Estimated by a model fitted to DFT

ML-HSE06 gives carbon replacing a hafnium atom paired with a Lu_Hf substitution in polar orthorhombic HfO2 (remark: shallow levels aren't counted) a thermodynamic charge transition level (+2/+1) from the valence band of 0.68 eV.

surrogate HSE06 predicts that a complex of a Bi atom occupying a Si site and a S atom occupying a C site in 4H-SiC has a defect-pair binding energy for Bi_Si(-1) + S_C(+2) → Bi_Si–S_C(+1) of 1.43 eV.